Neural-network predictions for known or invented materials.

ML-DFT-r2SCAN run on tetragonal BaPdAuIn2 (#129) finished: ω_p = 4.3 eV